Estimates, from a fitted model

The ML-estimated electronic permittivity of LiF$_{0.9}$Cl$_{0.1}$, for what it's worth, is 2.09.